# Neural-network predictions for possibly hypothetical materials (not calculations)

We ran ML-DFT-r2SCAN on a neutral Cd vacancy in Cu2CdSnSe4 (I-42m) (Cd-rich) and found that its E_form is 1.64 eV.
When the neutral N vacancy (V_N) in La2N3H3 (Fddd) (under nitrogen-rich conditions) is calculated with ML-DFT-r2SCAN, the E_form is 1.52 eV.
We ran ML-DFT-r2SCAN on the neutral O vacancy (V_O) in MgNbPNO4 (P-3c1) (under oxygen-rich conditions) and found that its E_form is 5.04 eV.
We ran ML-r²SCAN+rVV10 on the neutral Ge vacancy (V_Ge) in ZrGeTe6 (C2/m) (under germanium-rich conditions) and found that its E_form is 1.32 eV.
We ran ML-DFT-r2SCAN on the neutral B vacancy (V_B) in Ni2Rh4Ge2B (I4/mmm) (under boron-rich conditions) and found that its E_form is 1.33 eV.
When the neutral Ta vacancy (V_Ta) in TlTaS3 (Pnma) (under tantalum-rich conditions) is calculated with ML-r²SCAN+rVV10, the E_form is 5.25 eV.
We ran ML-r²SCAN+U on the neutral Cs vacancy (V_Cs) in Cs2NiInO4 (Cmc21) (under cesium-rich conditions) and found that its E_form is 3.77 eV.
When the neutral Cu vacancy (V_Cu) in Mn2Cu2Ag (Cmmm) (under copper-rich conditions) is calculated with ML-r²SCAN+rVV10, the E_form is 1.17 eV.
When the neutral N vacancy (V_N) in B5S3N4 (R-3m) (under nitrogen-rich conditions) is calculated with ML-DFT-r2SCAN, the E_form is 6.99 eV.
We ran ML-DFT-r2SCAN on a neutral O vacancy in ZrMoO5 (Pnma) (O-rich) and found that its E_form is 4.42 eV.
We ran ML-DFT-r2SCAN on the neutral N vacancy (V_N) in Y2SnN (R-3m) (under nitrogen-rich conditions) and found that its E_form is 4.56 eV.
We ran ML-r²SCAN+U on the neutral Ca vacancy (V_Ca) in Ca2AlSbO6 (P21/c) (under calcium-rich conditions) and found that its E_form is 10.53 eV.